A fitted model's guesses for materials that may not exist (not first-principles results):

At the ML-r2SCAN level, Ca<sub>2</sub>GeS<sub>3</sub>O [Pbam, orthorhombic] shows a lattice contribution to the thermal conductivity at 300 K (directional average, single isotope per element, r2SCAN + BTE) of 3.1 W/(m K).
At the ML-r2SCAN level, Ni<sub>15</sub>S<sub>32</sub> [P2/m, monoclinic] shows a compression modulus of 80 GPa.
At the ML-r²SCAN+U level, the (100) surface of Ca2CoSbO6 [P21/c] shows a surface formation energy of 1.4 J/m2.
According to ML-DD-RSH-CAM, the point defect Te<sub>i</sub> in CsRbTe [Pnma, orthorhombic] (remark: further charges may be stable) has a (+1/0) CTL above the VBM of 0.9 eV.
At the ML-RPBE level, a (110) slab of antiperovskite Sm<sub>3</sub>AlC shows a N adsorption energy (RPBE) of -1.5 eV.
At the ML-DD-RSH-CAM level, the point defect Hf<sub>Ge</sub> in GeSe<sub>2</sub> (germanium diselenide) [I-42d, tetragonal] (remark: further charges may be stable) shows a (+1/0) CTL above the VBM of 0.2 eV.
According to ML-HSE06, a substitutional magnesium impurity at the aluminum site (Mg_{Al}) in LiAlSe₂ [I4̄2d] (remark: further charges may be stable) has a (0/-1) CTL above the VBM of 0.6 eV.
According to ML-r²SCAN+rVV10, bilayer ThAsCl (remark: this method failed a lab check) has a W<sub>sep</sub> of 0.30 J/m2.
According to ML-HSE06, the (10-10) surface of Na3Sb3O6(BO3)2 [P-62m] (from the bulk band edges) has an IP of 8.6 eV.
At the ML-r2SCAN level, Sc<sub>2</sub>MnNiGa<sub>4</sub> [Amm2, orthorhombic] shows a ħω_p of 2.7 eV.
According to ML-r2SCAN, Ca14YRuO4(O2)14 [I-4m2] (at 300 K) has a κ<sub>L</sub> (isotopically pure) of 3.0 W/(m K).
According to ML-r2SCAN, Sr<sub>3</sub>Al<sub>6</sub>Zn<sub>6</sub>Au<sub>38</sub> [P2/m, monoclinic] has a predicted E<sub>gap</sub> of 0.0 eV.
According to ML-r2SCAN, NaSbTeO<sub>6</sub> [Imma, orthorhombic] has a compression modulus of 130 GPa.
At the ML-HSE06 level, Ca3Cd4CuI16 [C2/c] shows a predicted E<sub>gap</sub> of 1.3 eV.
According to ML-r2SCAN, an isolated Nb solute atom in Pt (platinum) has an E<sub>sol</sub> relative to the pure solute element of -3.5 eV.
According to ML-r2SCAN, Mg<sub>2</sub>SiO<sub>4</sub> (magnesium orthosilicate) [Immm, orthorhombic] has a lattice contribution to the thermal conductivity at 300 K (directional average, single isotope per element, r2SCAN + BTE) of 20 W/(m K).